Calculated results with some random noise added

| Formula | Space group | System | Functional | Remark | Result |
|---|---|---|---|---|---|
| β-Ga2O3 | - | 1NN complex of Zn on the Ga sublattice with substitutional Zr on the Ga site | approximate HSE06 | - | reaction energy gain for Zn_Ga(-1) + Zr_Ga(+1) → Zn_Ga–Zr_Ga(0) 0.51 eV |
| Hf0.5Zr0.5O2 in hafnia's polar orthorhombic form, with Hf and Zr in alternate (001) planes | - | Ta on Hf's site next to interstitial O | approximate HSE06 | the host may rearrange around Ta_Hf–O_i(-4); some electrons of Ta_Hf–O_i(-4) may be the host's own | association energy for Ta_Hf(-2) + O_i(-2) → Ta_Hf–O_i(-4) 0.27 eV |
| cubic In2O3 | - | substitutional Si on the In site adjacent to a vacancy left by a missing In atom | approximate HSE06 | the host may rearrange around Si_In–v_In(+2); the host may rearrange around Si_In–v_In(+1) | +2/+1 level, VBM-referenced 1.22 eV |
| wurtzite GaN | P63mc | nearest-neighbor pair of interstitial Ga and In on the Ga site | approximate HSE06 | - | binding energy (positive if they attract) (In_Ga(0) + Ga_i(+1) → In_Ga–Ga_i(+1)) 0.02 eV |
| α-Al2O3 | - | C_O substitutional defect paired with the Ga_Al substitutional defect at nearest-neighbour distance | approximate HSE06 | - | equilibrium binding energy at mid-gap 0.63 eV |
| 3C-SiC | - | vacancy of Si next to interstitial H | approximate HSE06 | v_Si–H_i can rearrange into a lower defect; v_Si can rearrange into a lower defect | binding energy, neutral complex from neutral partners 4.79 eV |
| monoclinic HfO2 | P21/c | substitutional Ca on the Hf site adjacent to a single Ca atom replacing Hf | approximate HSE06 | - | binding energy of the -4 complex -0.58 eV |
| GeO2 | P3121 | +4 state of Sn in interstitial configuration, α-quartz | approximate r2SCAN | r2SCAN's barrier changed by -0.35 eV from the smaller supercell to the larger, so it may not be converged in the cell's size | hopping barrier for long-range diffusion (along [0 0 1]) 1.3 eV |
| MgO | Fm-3m | Ga_Mg-Ti_Mg complex | approximate HSE06 | - | complex binding energy with E_F at mid-gap -0.4 eV |
| hafnon, HfSiO4 | - | -1 state of interstitially diffusing Sb | approximate HSE06 | - | migration barrier (along [0 0 1]) 0.2 eV |
| wurtzite AlN | - | substitutional O on the N site with an interstitial N atom as its nearest neighbour | approximate HSE06 | the host may rearrange around O_N–N_i(+1) | transition level above valence band (+1/0) 1.71 eV |
| cubic Y2O3 | Ia-3 | missing oxygen atom beside zirconium in place of one yttrium atom | approximate HSE06 | - | association energy for Zr_Y(0) + v_O(0) → Zr_Y–v_O(0) 0.01 eV |
| ZnS | F-43m | copper migration by the vacancy mechanism, zinc-blende, on Zn's site, paired with a vacancy of Zn, charge -3 | approximate r2SCAN | The guest and the vacancy have formal charges of one sign, so they may repel, and be kept together only by the definition | kinetic barrier to long-range diffusion (in all three dimensions) 1.3 eV |
| zinc-blende GaAs | - | one O atom in place of a host As atom in the first coordination shell of substitutional N on the As site | approximate HSE06 | - | Fermi-level-dependent binding energy at mid-gap 0.18 eV |
| h-BN | P63/mmc | nearest-neighbor pair of N at a B site and a Be_B substitution | approximate HSE06 | - | binding energy at E_F = mid-gap 0.9 eV |
| GaSb | - | Zr atom at an interstitial site, q = +1, zinc-blende, unpaired electrons: 3 | approximate r2SCAN | If the spin changes on the way, to 1 unpaired electrons, the barrier in r2SCAN could be as low as 1.47 eV | migration barrier (in all three dimensions) 1.97 eV |
| crystalline InGaZnO4, with Ga and Zn ordered in rows | - | Sn_Ga substitution beside substitutional gallium on the zinc sublattice | approximate HSE06 | - | binding energy (positive if they attract) (Fermi level at mid-gap) -0.1 eV |
| anatase TiO2 | I41/amd | O vacancy beside Al at a Ti site | approximate HSE06 | - | association energy for Al_Ti(0) + v_O(+2) → Al_Ti–v_O(+2) 0.69 eV |
| zinc-blende ZnTe | - | interstitial B atom in charge state -1 | approximate r2SCAN | - | migration barrier (in all three dimensions) 0.17 eV |
| YF3 | Pnma | diffusing Pt interstitials with charge 0, orthorhombic | approximate HSE06 | - | rate-limiting migration barrier (along [0 1 0]) 0.81 eV |
| monoclinic ZrO2 | P21/c | complex of C substituting for O and the Al_Zr substitutional defect at nearest-neighbour separation | approximate HSE06 | the host may rearrange around C_O(+4) | charge-conserving binding energy for Al_Zr(-1) + C_O(+4) → Al_Zr–C_O(+3) 2.75 eV |
| C | Fd-3m | N on C's site next to interstitial H | approximate HSE06 | - | location of ε(+1/0) above the valence band edge 0.53 eV |
| Ni | Fm-3m | Ni-site Cu with an adjacent Ni vacancy, fcc | approximate r2SCAN | - | migration barrier (in all three dimensions) 0.73 eV |
| cuprite Cu2O | - | Na substituting for Cu beside Cl on the O site | approximate HSE06 | - | binding energy (positive if they attract) (between neutral defects) 0.32 eV |
| litharge-type SnO | - | K on Sn's site next to Na on Sn's site | approximate HSE06 | - | complex binding energy with E_F at the valence band's top -0.3 eV |
| Si-I | - | As on the Si sublattice directly beside the Se_Si substitutional defect | approximate HSE06 | - | complex binding energy, As_Si(+1) + Se_Si(0) → As_Si–Se_Si(+1) 0.97 eV |
| wurtzite BeO | - | nearest-neighbor pair of a V_Be vacancy and substitutional F on the O sublattice | approximate HSE06 | - | binding energy of the 0 complex 1.82 eV |
| zinc-blende InP | F-43m | Cd substituting for In in the first coordination shell of the P monovacancy | approximate HSE06 | at or just beyond a band edge in HSE06 | 0/-1 charge-state transition energy above the VBM 1.08 eV |
| α-quartz SiO2 | - | Li interstitial | approximate HSE06 | the host may rearrange around Li_i(-1) | location of ε(+1/-1) above the valence band edge 7.41 eV |
| Ti | - | H interstitial, hcp | approximate r2SCAN | - | hopping barrier for long-range diffusion (in all three dimensions) 0.52 eV |
| rutile SnO2 | P42/mnm | Sb substituting for Sn next to one Ta atom in place of a host Sn atom | approximate HSE06 | at or just beyond a band edge in HSE06 | +2/0 ionization level above the VBM 3.2 eV |
| La2O3 | - | Ca_int [+2], hexagonal | approximate r2SCAN | - | migration barrier (within the (0 0 1) plane) 1.54 eV |